Estimated by a model fitted to DFT

* corundum Al2O3, interstitial antimony (Sb(i)) diffusion, q=+1: ML-r2SCAN meta-GGA migration barrier 2.12 eV